- cubic Al₈SbAs₇ [F4̄3m, cubic], point defect Cr(Al): ML-r2SCAN with HSE06 band edges (remark: further charges may be stable) (0/-) defect level above the top of the valence band 1.24 eV
- GeO2 [P42/mnm], Ga on Ge's site: ML-r2SCAN with HSE06 band edges (remark: further charges may be stable) (0/-) defect level above the top of the valence band 0.63 eV
- cubic GaSb [F4̄3m, cubic], point defect Zn(Ga): ML-HSE06 (remark: further charges may be stable) (0/-) defect level above the top of the valence band 0.01 eV
- tetragonal MgNiZrO₄ [P4₁22, tetragonal], point defect N(O): ML-DD-RSH-CAM (remark: further charges may be stable) (0/-) defect level above the top of the valence band 3.04 eV
- InTaO4 [P2/c], interstitial In: ML-HSE06 (remark: further charges may be stable) (0/-) defect level above the top of the valence band 4.66 eV
- monoclinic Ga₇BN₈ [Cm, monoclinic], point defect Mg(Ga): ML-HSE06 (remark: further charges may be stable) (0/-) defect level above the top of the valence band 0.42 eV
- monoclinic Ag₂CdSiTeSe₃ [Cm, monoclinic], point defect N(Te): ML-DD-RSH-CAM (remark: further charges may be stable) (0/-) defect level above the top of the valence band 0.05 eV
- monoclinic V₂MoO₈ [C2/m, monoclinic], point defect Co(Mo): ML-HSE06 (remark: further charges may be stable) (0/-) defect level above the top of the valence band 0.80 eV
- monoclinic BaSrCoO₄ [P2₁/m, monoclinic], point defect Co(Ba): ML-r2SCAN with HSE06 band edges (remark: further charges may be stable) (0/-) defect level above the top of the valence band 2.78 eV
- cubic In₂O₃ [Ia3̄, cubic], point defect Cu(In): ML-PBE0 (remark: further charges may be stable) (0/-) defect level above the top of the valence band 1.87 eV
- monoclinic Zn₂Ga₂S₅ [C2, monoclinic], point defect V(Zn): ML-r2SCAN+rVV10 with HSE06 band edges (remark: further charges may be stable) (0/-) defect level above the top of the valence band 0.97 eV
- cubic Ga₈SbAs₇ [F4̄3m, cubic], point defect Mg(Ga): ML-r2SCAN with HSE06 band edges (remark: further charges may be stable) (0/-) defect level above the top of the valence band 0.03 eV